# Approximate values from a learned model for real and hypothetical materials (not first-principles results)

Calculations on C16H15Hf3Cl (space group P-1) with ML-r2SCAN+rVV10 yield an estimated bandgap of 2.32 eV.

Calculations on SbRhO3 (space group Pnma) with ML-r2SCAN meta-GGA (remark: without LO-TO splitting) yield a highest-frequency Γ mode without LO–TO splitting of 641 cm^-1.

With ML-r2SCAN+rVV10, we obtain for Pnma Ir2Si(001) on P42/mnm SnO2(110) (remark: this method failed a lab check) an ideal work of separation of 1.84 J m-2.

With ML-r2SCAN meta-GGA, we obtain for an isolated Pt solute atom in molybdenum (Mo) a solution energy relative to the elemental solute of 0.33 eV.